Approximate values from a learned model for known or invented materials (not simulated directly):

Calculations on the NbIr/AlAs (001) contact with ML-r2SCAN with HSE06 band edges (remark: this method failed a lab check) yield a barrier height ΦBn of 0.78 eV. Calculations on the Yb3Si5/InAlP2 (001) contact with ML-r2SCAN with HSE06 band edges (remark: this method failed a lab check) yield a barrier height ΦBn of 0.77 eV. With ML-r2SCAN with HSE06 band edges, we obtain for the Ti5Si3/N-terminated diamond (001) contact (remark: this method failed a lab check) a barrier height ΦBn of 3.43 eV. With ML-r2SCAN with HSE06 band edges, we obtain for the MoAl5/Ge (111) contact (remark: this method failed a lab check) a barrier height ΦBn of 0.61 eV. With ML-r2SCAN with HSE06 band edges, we obtain for the ZrCu5/InAlAs2 (110) contact (remark: this method failed a lab check) a barrier height ΦBn of 0.40 eV. With ML-r2SCAN with HSE06 band edges, we obtain for CuAl2 on AlGaN2(10-10) (remark: this method failed a lab check) a barrier height ΦBn of 1.64 eV. With ML-r2SCAN with HSE06 band edges, we obtain for the Mo2C/Si (111) contact, with Bi segregation (remark: this method failed a lab check) a barrier height ΦBn of 0.38 eV. With ML-r2SCAN with HSE06 band edges, we obtain for the Ti2Pd/c-BN (001) contact (remark: this method failed a lab check) a barrier height ΦBn of 3.02 eV. Calculations on the TiC/diamond (111) contact with ML-r2SCAN with HSE06 band edges (remark: this method failed a lab check) yield a barrier height ΦBn of 4.31 eV. With ML-r2SCAN with HSE06 band edges, we obtain for the YPb2/GaN (0001) contact (remark: this method failed a lab check) a barrier height ΦBn of 1.00 eV. Calculations on the IrSn2/AlP (110) contact with ML-r2SCAN with HSE06 band edges (remark: this method failed a lab check) yield a barrier height ΦBn of 0.89 eV. With ML-r2SCAN with HSE06 band edges, we obtain for TiH2 on 6H-SiC(000-1) (remark: this method failed a lab check) a barrier height ΦBn of 0.39 eV.